Neural-network predictions for possibly hypothetical materials (not first-principles results)

Formula, Space group, Case, Theory, Formation enthalpy [eV]
tetragonal NaCu₂SbTe₄, I4̄2m, "neutral missing Cu atom (v(Cu)), Cu-rich conditions", ML-r²SCAN+rVV10, 0.16
Ti3Se4, C2/m, "neutral Ti vacancy, Ti-rich", ML-DFT (r2SCAN), 1.34
monoclinic LiGeTaO₅, P2₁/c, "neutral missing O atom (v(O)), O-rich conditions", ML-DFT (r2SCAN), 3.77
orthorhombic SrAgZnAl₂, Imm2, "neutral missing Zn atom (v(Zn)), Zn-rich conditions", ML-DFT (r2SCAN), 1.15